Task: estimate the ML-r2SCAN result for Ba3Sc4Pb4 [I-43m].
Answer: shear modulus 23.2 GPa

Task: estimate the ML-r2SCAN+U result for BaYF5 [P2_12_12_1].
Answer: electron effective mass 1.17 m_e